Estimates, from a fitted model

# ML-estimated total thermal conductivity [W m⁻¹ K⁻¹]; ML-estimated highest zone-centre phonon frequency [cm^-1]; ML-estimated volume per atom [Å³]; ML-estimated modulus of rigidity [GPa]; ML-estimated formation enthalpy [eV per atom]
Ca$_{0.6}$Sr$_{0.4}$F$_{2}$, 4.12 356 14.6 37.8 -4.23
Cu$_{4}$GeS$_{4}$, 1.12 386 17.4 30.9 -0.37
BaTa$_{3}$Te$_{6}$, 1.02 210 29 21.9 -0.75
Na$_{3}$MnCo$_{2}$B$_{9}$O$_{19}$, 3.44 1441 10.1 40.5 -2.41
RuSi$_{2}$, 16.8 488 13.8 114 -0.50
Gd$_{2}$Y, 7.4 130 33 23.0 -0.09
BiCsOS, 0.71 594 28 11.3 -1.16
PtMnBi, 13.8 179 21 26.3 -0.34
BaBe$_{2}$As$_{2}$, 4.21 513 20 44.1 -0.74
Ag3SnAs7, 0.96 250 22 27.6 -0.02
CsGa$_{2}$F$_{7}$, 2.09 657 14.9 25.5 -3.02
Rb$_{6}$V$_{2}$GeSe$_{9}$, 0.58 373 32 7.9 -1.10
CuIrF6, 2.36 604 12.5 14.4 -1.64
Mn$_{0.04}$Co$_{0.96}$O, 8.9 407 9.7 66 -1.30
CoSnSb (F-43m), 7.7 232 19.9 60 -0.12
Ca$_{5}$Ga$_{2}$P$_{6}$, 2.26 380 22 36.4 -1.09
BeGa$_{2}$S$_{4}$, 5.8 514 19.2 35.8 -1.03
InSbTe$_{3}$, 0.52 162 31 13.9 -0.24
Sr(HO)$_{2}$ (P-3m1), 8.5 3948 12.0 19.4 -2.01
Sc2SiO, 16.9 470 15.5 74 -2.07
Si2O3, 14.1 1101 14.2 31.7 -2.74
Nd$_{3}$Nb$_{3}$SnO$_{13}$, 1.33 818 13.5 53 -3.17
ScPSe$_{4}$, 2.56 498 25 15.3 -0.87
VAsSe$_{2}$ (P2$_{1}$/c), 1.98 327 20 27.9 -0.59